Estimates, from a fitted model

# ML-estimated energy gap [electron volts]; ML-estimated Debye temperature Θ_D [K]
Mg<sub>3</sub>As<sub>0.1</sub>P<sub>1.9</sub>: 1.71 440
Ag0.95Au0.05F: 2.68 182
Sr<sub>2</sub>ZnO<sub>2</sub>Br<sub>0.3</sub>Cl<sub>1.7</sub>: 3.70 312
Cs<sub>1.2</sub>Rb<sub>0.8</sub>MgSn<sub>3</sub>Se<sub>8</sub>: 1.96 151
K1 Mo1 O4: 3.64 254
Ba<sub>0.9</sub>Hf<sub>0.1</sub>SbTe<sub>3</sub>: 0.54 157
Zn0.48Hg0.52Se: 0.77 187
Cs1 Mg1 Sb1 Se3: 1.83 153
Y2Er2Ag2Te3Se4: 1.31 202
BFeVO5: 1.81 574
C2 I2 N1 O3 Re1: 2.07 154
As2Se5 (P21/c): 1.85 160
cubic La<sub>0.96</sub>H<sub>2.9</sub>C<sub>0.04</sub> (Fm-3m): 1.83 374
RbNa0.99Tl0.01S: 3.13 238
Ag0.92Li0.08GaSe2: 1.84 201
Mn<sub>0.02</sub>Si<sub>0.98</sub>: 1.04 602
H3 S3 Sm1: 3.22 280
Cu<sub>0.3</sub>Hg<sub>2.7</sub>Te<sub>2</sub>Cl<sub>2</sub>: 1.75 127
Ba1 O5 Si1 Ti1: 3.47 484
Sn<sub>3</sub>Mo<sub>0.9</sub>W<sub>0.1</sub>O<sub>6</sub>: 2.27 223
Fe<sub>0.16</sub>Tm<sub>1.84</sub>S<sub>3</sub>: 1.87 283
Nd(CuSe)3: 1.09 238
As1 Cu1 Eu1 Se4: 1.04 186
orthorhombic Gd1 Hg2 In1 Se5 (Cmc2<sub>1</sub>): 1.57 163